A fitted model's guesses for materials that may not exist.

* Ga₃MgS₄ in No. 156, Li atom occupying a Mg lattice site (Li_Mg), at the allowed chemical potentials that minimize its formation energy: ML-r²SCAN with HSE06 band edges (remark: further charges may be stable) formation energy ΔEf with the Fermi level at the center of the bandgap 0.22 eV
* SrCaO2 in Pnma, Ca on Sr's site, in the growth that favours it most: ML-r²SCAN with HSE06 band edges (remark: further charges may be stable) formation energy ΔEf with the Fermi level at the center of the bandgap 0.28 eV
* HfV2O7 in C2, interstitial O, in the growth that favours it most: ML-r²SCAN with HSE06 band edges (remark: further charges may be stable) formation energy ΔEf with the Fermi level at the center of the bandgap 2.30 eV
* CaGeSe3 in Pnma, Se vacancy, in the growth that favours it most: ML-r²SCAN with HSE06 band edges (remark: further charges may be stable) formation energy ΔEf with the Fermi level at the center of the bandgap 0.96 eV
* ordered Mg₀.₇₅Zn₀.₂₅Se in No. 31, Se self-interstitial (Seᵢ), at the allowed chemical potentials that minimize its formation energy: ML-r²SCAN with HSE06 band edges (remark: further charges may be stable) formation energy ΔEf with the Fermi level at the center of the bandgap 1.39 eV
* BaCuP₃Si₂ in No. 11, As atom occupying a P lattice site (As_P), at the allowed chemical potentials that minimize its formation energy: ML-r²SCAN with HSE06 band edges (remark: further charges may be stable) formation energy ΔEf with the Fermi level at the center of the bandgap 0.08 eV
* Li9Tm6Sc2In9Se30 in C2/m, In vacancy, in the growth that favours it most: ML-r²SCAN+rVV10 with HSE06 band edges (remark: further charges may be stable) formation energy ΔEf with the Fermi level at the center of the bandgap 1.69 eV
* AlGa₂N₃ in No. 44, antisite Ga on the Al sublattice (Ga_Al), at the allowed chemical potentials that minimize its formation energy: ML-r²SCAN with HSE06 band edges (remark: further charges may be stable) formation energy ΔEf with the Fermi level at the center of the bandgap -0.01 eV
* Ag2ZnSnS4 in I-42m, Al on Sn's site, in the growth that favours it most: ML-r²SCAN with HSE06 band edges (remark: further charges may be stable) formation energy ΔEf with the Fermi level at the center of the bandgap 0.36 eV
* La₆O₁₅Sb₂Sn₃ in No. 146, Li interstitial (Liᵢ), at the allowed chemical potentials that minimize its formation energy: ML-r²SCAN with HSE06 band edges (remark: further charges may be stable) formation energy ΔEf with the Fermi level at the center of the bandgap 1.09 eV
* BaYBS4 in P21/m, interstitial B, in the growth that favours it most: ML-r²SCAN+rVV10 with HSE06 band edges (remark: further charges may be stable) formation energy ΔEf with the Fermi level at the center of the bandgap 2.51 eV
* BO₄P in No. 82, Cl atom occupying an O lattice site (Cl_O), at the allowed chemical potentials that minimize its formation energy: ML-r²SCAN with HSE06 band edges (remark: further charges may be stable) formation energy ΔEf with the Fermi level at the center of the bandgap 2.76 eV
* BaGeO₃ in No. 15, Al atom occupying a Ge lattice site (Al_Ge), at the allowed chemical potentials that minimize its formation energy: ML-r²SCAN with HSE06 band edges (remark: further charges may be stable) formation energy ΔEf with the Fermi level at the center of the bandgap 0.61 eV
* Ca₇ClNbO₁₇Si₄ in No. 7, Cu interstitial (Cuᵢ), at the allowed chemical potentials that minimize its formation energy: ML-r²SCAN with HSE06 band edges (remark: further charges may be stable) formation energy ΔEf with the Fermi level at the center of the bandgap 1.69 eV
* Te in No. 152, N substitutional (N_Te), at the allowed chemical potentials that minimize its formation energy: ML-r²SCAN+rVV10 with HSE06 band edges (remark: further charges may be stable) formation energy ΔEf with the Fermi level at the center of the bandgap 3.56 eV
* ordered Hg₀.₂₅Cd₀.₇₅S in No. 215, Li atom occupying a Cd lattice site (Li_Cd): an ML model of the study of a defect (r²SCAN+rVV10, against HSE06's band edges) (remark: further charges may be stable) formation energy of the defect with the Fermi level at mid-gap, under growth conditions that favour it 0.44 eV